Learned estimates of DFT results

compound; symmetry; method; formation energy from the elements [eV atom⁻¹]
Cd3Bi2P4; P31m; ML-r²SCAN+rVV10; 0.0
Zr4MnPd18Au; Pna21; ML-r²SCAN; -0.7
ordered TiMg0.25Zn0.75; P4/mmm; ML-r²SCAN; -0.2
La5IrIn2; Pbam; ML-r²SCAN+rVV10; -0.6
MgFe2CoNi2O8; P1; ML-r²SCAN+U+rVV10; -1.6
Sc12Si9NiPt2; R-3m; ML-r²SCAN; -0.9
Ni2Co3O8; C2/m; ML-r²SCAN; -1.1
Sr2Cu2Sn; C2/c; ML-r²SCAN; -0.3
Cs3ReF8; Amm2; ML-r²SCAN; -2.8
Hg9H14EuN3O10S3; P-1; ML-r²SCAN+rVV10; -0.7
Ti6Sn7O26; P21/c; ML-r²SCANh; -2.5
ZrMoN2; Pnma; ML-r²SCAN+rVV10; -1.3